Note: every value here is a machine-learned estimate of the named method's result; none was calculated or measured. Some random noise has been added.

If you need the segregation energy per atom (most stable interface position minus a position inside the semiconductor) for C on a host lattice site in the interfacial region of ruthenium dioxide/SiGe(110) (remark: an idealized interface), ML-predicted DFT-r2SCAN gives -1.1 eV.
ML-predicted DFT-r2SCAN predicts the segregation energy (negative when the best interface site is more stable than a site inside the semiconductor) for Be substituting for Ge at the interface of germanium(110) with an overlayer of Zr5Ge3 (Mn5Si3 type) (remark: an idealized interface) to be -0.73 eV.
The ML-predicted DFT-r2SCAN functional places the interface segregation energy (lowest-energy interface site minus semiconductor bulk site) for the Ga-on-Si substitution located at the SiGe(110)/thallium boundary (remark: an idealized interface) at -0.85 eV.
For an interstitial Ag atom located at the germanium(100)/ErGa3 boundary (remark: an idealized interface), ML-predicted DFT-r2SCAN gives the interface segregation energy as -2.5 eV.
Applied to substitutional Sb on the Si site at the buried interface of Y2Au-covered SiGe(100) (remark: an idealized interface), ML-predicted DFT-r2SCAN gives the segregation energy per dopant atom as -0.99 eV.
For a single Be atom replacing Si at the interface of tantalum digermanide (CrSi2 type) on silicon(110) (remark: an idealized interface), the ML-predicted DFT-r2SCAN energy of segregation (dopant at the optimal interface site minus dopant in the semiconductor) is -2.1 eV.
For reference, the ML-predicted DFT-r2SCAN interface segregation energy (referenced to the dopant inside the semiconductor, negative if the best interface site attracts it) for a single Bi atom replacing Si at the plane of contact between Er2Pt (relaxed from COD 1524412) and SiGe(110) (remark: an idealized interface) is -1.48 eV.
